ML-r²SCAN gives ZnAl2SnN4 (#121) a net magnetization of 0.000 μ_B/atom.
ML-r²SCAN predicts that Yb2Sn9Ir6Rh3 (#151) has a R(633 nm) of 48.7 %.
ML-r2SCAN+rVV10 with HSE06 band edges predicts that the Ca3PN(100) (Pm-3m)/CdP2(110) (Pna2_1) interface has a conduction band step from the substrate to the film of 0.36 eV.
ML-r2SCAN+SOC gives Na2Al2O(BiO3)2 (P-31c) a valence-band spin splitting of 0.00 meV.
ML-r²SCAN gives Sr2Cu3Ga5 (#72) an unscreened Drude plasma energy of 4.68 eV.
ML-r²SCAN predicts that Y16Si8Sn5Ge15 (P2/m) has a reflectivity at the bottom of the spectral dip of 49.4 %.
ML-r²SCAN predicts that La8Sc3Ga3Ir8Rh (#113) has a Young's modulus E of 69 GPa.
ML-r2SCAN+rVV10 predicts that Sr3CaGa2CoTe8 (#2) (at 300 K) has a percentage contribution of four-phonon processes to the scattering of heat-carrying phonons of 12.2.